| Crystal | Symmetry | Case | Method | Defect formation energy [eV] |
|---|---|---|---|---|
| KBa3Ir2Ta2O12 | Pn-3m | neutral oxygen vacancy, O-rich | ML-GGA-PBEsol | 4.31 |